Predictions of a model fitted to DFT for possibly hypothetical materials (not calculations):

| Formula | Method | Remark | Contact angle (CA) [°] |
|---|---|---|---|
| Mo-terminated A15-type Mo3Si (110) covered by Ag (001) | ML-r2SCAN+rVV10 | this method failed a lab check | 18 |
| Sn-terminated 211 MAX-type Zr2SnC (0001) covered by Au (111) | ML-r2SCAN+rVV10 | this method failed a lab check | 28 |